Approximate values: calculated results with some random noise added.

When Mg on Al's site next to interstitial H in wurtzite AlN (P63mc) is treated with approximate DFT-HSE06, the binding energy ((Mg_Al-H_i)^{2-} from Mg_Al^{-} + H_i^{-}, positive means attraction) is about -0.23 eV.
The approximate DFT-r2SCAN result for the binding energy ((Zn_Ga-Vac_In)^{-} from Zn_Ga^{-} + Vac_In^{0}, positive means attraction) of the zinc–vacancy complex (ZnGa–VIn) in ZnGaInO4 (P2/m, an ordered alloy) (remark: the host may rearrange around Zn_Ga–v_In(-1); Zn_Ga–v_In can rearrange into a lower defect; the host may rearrange around v_In(0)) is about 0.36 eV.
Checked the approximate PBE0 binding energy ((P_Ge-Vac_O)^{3+} from P_Ge^{+} + Vac_O^{2+}, positive means attraction) for P on Ge's site next to a vacancy of O in alpha-quartz GeO2 (P3121) (remark: P_Ge–v_O(+3) has rearranged away from the named sites; P_Ge–v_O(+3) may not be converged) and got -1.3 eV.
Checked the approximate DFT-HSE06 binding energy (Fermi level at the host's own trapped hole's level, positive means attraction) for the aluminum–hafnium complex (AlGe–HfGe) in quartz-type GeO2 (remark: the host may rearrange around Al_Ge–Hf_Ge(+1)) and got about -0.41 eV.
At the approximate DFT-r2SCAN level, the binding energy ((Vac_O-Vac_O)^{+} from Vac_O^{0} + Vac_O^{+}, positive means attraction) for the vacancy–vacancy complex (VO–VO) in polar orthorhombic HfO2 (Pca2_1) is 0.04 eV.
The approximate DFT-HSE06 binding energy (EF at the VBM, positive means attraction) for Cu on Ga's site next to Ga on As's site in zinc-blende GaAs (F-43m) (remark: Cu_Ga–Ga_As(+2) can rearrange into a lower defect; Cu_Ga–Ga_As can rearrange into a lower defect) is about 2.18 eV.
For the tin–tellurium complex (SnGa–TeAs) in ZB GaAs, the binding energy ((Sn_Ga-Te_As)^{0} from Sn_Ga^{+} + Te_As^{+} + 2 e⁻, positive means attraction) at the approximate DFT-HSE06 level of theory is about 0.3 eV.
As for the tin–tungsten complex (SnHf–WHf) in monoclinic HfO2 (P2_1/c) (remark: some electrons of W_Hf(-3) may be the host's own), the binding energy (EF at the CBM, positive means attraction) with approximate DFT-HSE06 comes out at about -0.63 eV.
The approximate DFT-r2SCAN data give the binding energy ((Vac_In-H_i)^{2-} from Vac_In^{3-} + H_i^{+}, positive means attraction) for the vacancy–hydrogen complex (Vac_In–H_i) in cubic In2O3 as 2.59 eV.
Within approximate DFT-r2SCAN, the binding energy ((Se_S-H_i)^{+} from Se_S^{0} + H_i^{+}, positive means attraction) for the selenium–hydrogen complex (Se_S–H_i) in 2H-MoS2 comes to 0.1 eV.
The approximate DFT-r2SCAN number for the binding energy ((F_O-Vac_Mg)^{0} from F_O^{+} + Vac_Mg^{-}, positive means attraction) of the fluorine–vacancy complex (FO–VMg) in rock-salt MgO is about 1.57 eV.
